Compound	Space group	System	Functional	Remark	(1+/0) defect level above the top of the valence band [eV]
Ca₂MgWO₆	#14	W-on-Mg antisite	ML-HSE06 hybrid DFT	further charges may be stable	4.45